Mg3NiTa2O9 (P-3m1)
functional: ML-r²SCAN+U
remark: without LO-TO splitting
highest-frequency Γ mode without LO–TO splitting: 862 cm^-1

Ta₂SmLaO₈ (P2)
functional: ML-r²SCAN
average LTC at 300 K excluding isotope scattering, from r2SCAN Boltzmann transport calculations: 3.17 W/mK

Sc2(CN2)3 (R-3c), Mn on Sc's site
functional: ML-r²SCAN with HSE06 band edges
remark: further charges may be stable
(+/0) thermodynamic transition level above the valence band edge: 1.47 eV

Mo₂ScCsO₈ (P3̄), at 300 kelvin
functional: ML-r²SCAN+U
κ_lat without phonon-isotope scattering: 1.05 W/mK

Ir₄Fe₃GaO₁₆ (R3)
functional: ML-r²SCAN+U
plasma frequency ωp: 0.86 eV

CaC₂O₄ (Pmna), Cl replacing O, in the growth regime where the defect forms most readily
functional: ML-r²SCAN with HSE06 band edges
remark: further charges may be stable
defect formation energy E^f for a mid-gap Fermi level: 1.90 eV

(221̄)-oriented SnCs₂Te₃ surface (P2₁/c)
functional: ML-r²SCAN+rVV10
surface energy σ: 0.21 J/m^2

Mn₃PtZr₂ (P6₃/mmc)
functional: ML-r²SCAN
plasma frequency ωp: 2.11 eV

junction between Si₁₋ₓGeₓ (x = 0.84375) and Ge, (001) orientation, at the in-plane lattice constant of Si₀.₅Ge₀.₅
functional: ML-HSE06+SOC
remark: this method failed a lab check
VBM of Si₀.₁₅₆₂₅Ge₀.₈₄₃₇₅ relative to Ge: -0.17 eV

PbI₂ monolayer on a Zn (101̄0) electrode
functional: ML-r²SCAN+rVV10
unrelaxed work of separation W_sep: 0.25 J/m^2

V (110) on Zr-ended CaZrO₃ (010)
functional: ML-r²SCAN+rVV10 with HSE06 band edges
barrier height ΦBn: 1.49 eV

amorphous SiO₂–HfO₂ dielectric stack incorporating an interlayer of polonium oxide
functional: ML-r²SCAN
remark: a learned potential made the glass; this method failed a lab check; the HfO2 is largely crystalline
threshold voltage shift: -0.844 V

amorphous Al₂O₃-ZrO₂-TiO₂ (31.5 mol% ZrO₂ and 11 mol% TiO₂, balance Al₂O₃)
functional: ML-r²SCAN with HSE06's shift
remark: a learned potential made the glass; this method failed a lab check
predicted Tauc band gap: 4.49 eV

PtNi₅Co₂ (Pbam)
functional: ML-r²SCAN
E_form: -0.03 eV atom⁻¹

SnNiNb (F4̄3m), Nb_Sn + Sn_Nb antisite pair, charge: 0
functional: ML-r²SCAN
site-exchange energy for two neighboring atoms: 1.17 eV

a-Al₂O₃ with a largely disordered Si₃Ti overlayer
functional: ML-r²SCAN
remark: a learned potential made the glass
unrelaxed work of separation: 1.73 J/m^2